Within ML-r2SCAN meta-GGA, LaV$_2$Al$_{20}$ (Fd$\bar{3}$m, no. 227) is found to have a bulk modulus of 99 GPa.
PrRhTe (F$\bar{4}$3m, no. 216) was studied in ML-HSE06 hybrid DFT (remark: 4f levels left out), where its estimated band gap equals 1.1 eV.
Within ML-r2SCAN meta-GGA, SrYAg$_2$ (P4/mmm, no. 123) is found to have a shear modulus of 20 GPa.
Sc3CoC4 on O-terminated diamond(001) was studied in ML-r2SCAN meta-GGA, where its interface energy equals -5.0 J/m².
Within ML-HSE06 hybrid DFT, ZnAlSiAs$_3$ (P2$_1$, no. 4) is found to have a formation energy of -0.4 eV/atom.
Within ML-r2SCAN+rVV10, Sc(0001) on OsO2(101) (rutile structure) (remark: this method failed a lab check) is found to have a work of separation of 5.8 J/m².
Within ML-HSE06 with spin–orbit coupling, the interface of Ga$_{0.5}$In$_{0.5}$P with Zn$_{0.6875}$Mg$_{0.3125}$S$_{0.625}$Te$_{0.375}$ grown on GaAs(001) (remark: this method failed a lab check) is found to have a hole barrier from the first layer into the second of 0.0 eV.
Within ML-r2SCAN+rVV10, Rb3LiU2Te6 (C2/m) is found to have a formation energy of -1.2 eV/atom.